Surrogate-model predictions

formula	space group	case	theory	remark	result
ordered Hf0.5Zr0.5O2	Pc	defect pair of substitutional Si on the Zr site and the H interstitial, alloy with ordered site occupancy	estimated HSE	shallow levels aren't counted	(+/-) charge transition level above the VBM 3.71 eV
m-ZrO2	-	defect pair of substitutional Sr on the Zr site and a Zr vacancy defect	ML-predicted HSE	shallow levels aren't counted	(4-/6-) charge transition level below the CBM 2.42 eV
Au	Fm-3m	Zr migration by the vacancy mechanism, fcc, on Au's site, paired with a vacancy of Au	surrogate r²SCAN	-	migration barrier 1.21 eV
Ru	P63/mmc	B migration by the vacancy mechanism, hcp, on Ru's site, paired with a vacancy of Ru	surrogate r²SCAN	-	migration barrier 1.59 eV
CuAu-I ordered InGaAs2	P-4m2	Al on In's site next to W on Ga's site, an ordered alloy	ML-predicted HSE	-	pairing energy for Al(In)^0 + W(Ga)^2+ -> (Al(In)–W(Ga))^2+ (energy cost of separating the pair) -0.07 eV
HfO2	P21/c	Fe migration by the interstitial mechanism, monoclinic, charge +3	estimated HSE	-	migration barrier 3.29 eV
zinc-blende InP	F-43m	defect pair of substitutional Al on the In site and substitutional Be on the In site	ML-predicted HSE	-	pairing energy for Al(In)^0 + Be(In)^- -> (Al(In)–Be(In))^- (energy cost of separating the pair) -0.06 eV
sinoite (Si2N2O)	-	defect pair of substitutional Ti on the Si site and the Cl interstitial	ML-HSE	-	pairing energy for Ti(Si)^0 + Cl(i)^0 -> (Ti(Si)–Cl(i))^0 (energy cost of separating the pair) 0.87 eV
C	Fd-3m	defect pair of a substitutional Se dopant and a native C interstitial	ML-estimated HSE	shallow levels aren't counted	(0/-) charge transition level above the VBM 4.59 eV
hexagonal GaN	-	defect pair of substitutional Sr on the Ga site and a Ga vacancy defect	surrogate HSE	shallow levels aren't counted	(2+/+) charge transition level above the VBM 0.35 eV
zinc-blende BN	-	defect pair of the Ni interstitial and the O interstitial	surrogate HSE	shallow levels aren't counted	(+/0) charge transition level above the VBM 2.74 eV
indium gallium zinc oxide InGaZnO4	P2/m	defect pair of substitutional La on the Ga site and the vanadium interstitial, alloy with ordered site occupancy	surrogate HSE	shallow levels aren't counted	(3+/2+) charge transition level above the VBM 1.76 eV
corundum (Al2O3)	-	defect pair of substitutional Ga on the O site and substitutional Li on the Al site	ML-HSE	-	pairing energy for Ga(O)^5+ + Li(Al)^2- -> (Ga(O)–Li(Al))^3+ (energy cost of separating the pair) 4.75 eV
3C-SiC	F-43m	Ga on C's site next to In on Si's site	ML-predicted HSE	-	pairing energy for Ga(C)^+ + In(Si)^0 -> (Ga(C)–In(Si))^+ (energy cost of separating the pair) 1.44 eV
bixbyite Sc2O3	Ia-3	Ge(i) migration, +4 charge state	surrogate r²SCAN	-	migration barrier 2.18 eV
ceria (CeO2)	Fm-3m	defect pair of substitutional Mn on the Ce site and the H interstitial	surrogate HSE	shallow levels aren't counted	(3+/2+) charge transition level above the VBM 0.62 eV
zinc-blende GaAs	F-43m	F(i) migration, +1 charge state	ML-predicted r²SCAN	-	migration barrier 1.54 eV
anatase TiO2	I4_1/amd	P(i) migration, -1 charge state	ML-estimated r²SCAN	-	migration barrier 1.42 eV
c-In2O3	-	defect pair of substitutional Mo on the In site and substitutional Mo on the In site	ML-estimated HSE	shallow levels aren't counted	(4+/3+) charge transition level above the VBM 1.59 eV
zircon-type ZrSiO4	-	defect pair of substitutional As on the Si site and substitutional C on the O site	estimated HSE	-	pairing energy for neutral pair from neutral constituents (energy cost of separating the pair) 3.44 eV
diamond cubic Si	-	defect pair of a substitutional As dopant and the Cu interstitial	ML-predicted HSE	-	pairing energy for Fermi level at the valence band maximum (energy cost of separating the pair) -0.42 eV
AlAs	F-43m	Cl migration by the vacancy mechanism, zinc-blende, on As's site, paired with a vacancy of As, charge +3	ML-predicted r²SCAN	-	migration barrier 2.38 eV
wurtzite AlN	P63mc	Cd on Al's site next to Ga on Al's site	ML-estimated HSE	-	pairing energy for Cd(Al)^+ + Ga(Al)^0 -> (Cd(Al)–Ga(Al))^+ (energy cost of separating the pair) 0.04 eV
α-SnO	P4/nmm	Al on Sn's site next to Ti on Sn's site	ML-HSE	-	pairing energy for Al(Sn)^- + Ti(Sn)^0 -> (Al(Sn)–Ti(Sn))^- (energy cost of separating the pair) -0.02 eV
zinc-blende ZnSe	F-43m	Pt(i) migration, +2 charge state	ML-estimated HSE	-	migration barrier 0.83 eV
tetragonal SrTiO3	I4/mcm	Se(i) migration, neutral	surrogate HSE	-	migration barrier 1.26 eV
cubic Y2O3	Ia-3	N on O's site next to Sn on Y's site	surrogate HSE	-	pairing energy for neutral pair from neutral constituents (energy cost of separating the pair) 3.19 eV
quartz-type GeO2	-	defect pair of substitutional Li on the Ge site and substitutional Mo on the Ge site	surrogate HSE	shallow levels aren't counted	(+/0) charge transition level above the VBM 2.06 eV
cuprite Cu2O	-	defect pair of substitutional Re on the Cu site and a Cu vacancy defect	ML-HSE	shallow levels aren't counted	(+/0) charge transition level above the VBM 1.38 eV
hexagonal La2O3	P-3m1	defect pair of substitutional C on the O site and substitutional Cu on the La site	ML-HSE	shallow levels aren't counted	(0/2-) charge transition level above the VBM 3.59 eV
α-quartz SiO2	P3_221	defect pair of substitutional Zr on the Si site and the N interstitial	estimated HSE	-	pairing energy for Zr(Si)^0 + N(i)^0 -> (Zr(Si)–N(i))^0 (energy cost of separating the pair) 0.42 eV
cubic BAs	-	defect pair of the Cu interstitial and the H interstitial	estimated HSE	shallow levels aren't counted	(+/0) charge transition level above the VBM 0.1 eV